Estimates, from a fitted model

# ML-estimated melting temperature T_m [kelvin]; ML-estimated Debye temperature θ_D [K]; ML-estimated incompressibility [GPa]
K$_2$HfGe$_3$I$_{12}$: 676 120 13.0
Cs$_{10}$Hg$_2$Se$_3$I$_{26}$: 678 94 10.6
Al1 Fe1 O6 P2: 1281 540 85
K$_2$Fe$_4$Si$_5$B$_{12}$: 1753 770 157
Si$_5$Co: 1195 590 134
Fe$_4$In$_8$Tm [No. 139]: 1181 260 87
CdCuAs: 1005 220 78
ErCd: 1474 210 65
Na$_2$Er$_3$Br$_{11}$: 928 140 15.9
Cs3F6Nd: 1178 180 27.8
PtI$_2$: 798 120 21.7
NbAl$_2$: 1995 530 141
Y$_2$Ho$_3$P$_5$: 2619 370 93
PH5: 124 230 3.63
Ho$_3$Yb$_3$CrCdO$_{13}$: 2006 380 148
CsPd$_2$I$_5$ [No. 140]: 689 100 12.1